Estimates, from a fitted model

For each compound: ML-estimated band gap [eV]; ML-estimated thermal conductivity λ [W m⁻¹ K⁻¹]; ML-estimated melting point [kelvins]
BaAgTeF: 2.45, 1.1, 1328
CdAg$_{2}$SnS$_{4}$: 1.82, 1.0, 1163
K$_{3.9}$P$_{1.1}$SeO$_{6}$: 4.89, 1.0, 1035
Ti2SiAg16O14: 1.86, 0.8, 1075
La$_{3}$NO$_{9}$Te: 3.45, 1.6, 1720
CsPb$_{2}$Cl$_{1.64}$Br$_{3.36}$ [No. 140]: 3.83, 0.30, 726
Sn$_{2}$TeO$_{3}$: 1.68, 6.4, 1352
TeGa$_{0.95}$BiFe$_{0.05}$O$_{6}$: 3.20, 4.1, 1391
Sr$_{2.71}$Ce$_{0.29}$Sn$_{1.66}$Bi$_{1.34}$Se$_{8}$ [No. 62]: 1.05, 0.46, 1187
BaFe2O3 [Pnma]: 1.29, 2.6, 1660
Mn$_{0.03}$Be$_{0.97}$S: 3.88, 36, 2130
Cu$_{1.75}$Ag$_{0.25}$ZnSnSe$_{4}$: 1.00, 2.3, 1090
Ag$_{0.99}$Au$_{0.01}$AlSe$_{2}$: 2.59, 0.74, 1229
LiTi2AlO6: 3.98, 3.8, 1633
Ca3Fe2As6O15: 2.45, 2.2, 1102
Sr3MgTa2O9: 4.49, 3.0, 2337